# Values estimated by a neural network (not calculations)

ML-r2SCAN+rVV10 run on Cd (10-10)/ML ZrNCl finished: work of adhesion W_adh for rigid separation = 0.3 J m⁻²
ML-r2SCAN+rVV10 run on monolayer MoTe2 on PtTe finished: work of adhesion W_adh for rigid separation = 0.3 J m⁻²
ML-r2SCAN+rVV10 run on Al (110)/ML BiOBr finished: work of adhesion W_adh for rigid separation = 0.3 J m⁻²
ML-r2SCAN+rVV10 run on monolayer WS2 on VN(100) finished: work of adhesion W_adh for rigid separation = 0.6 J m⁻²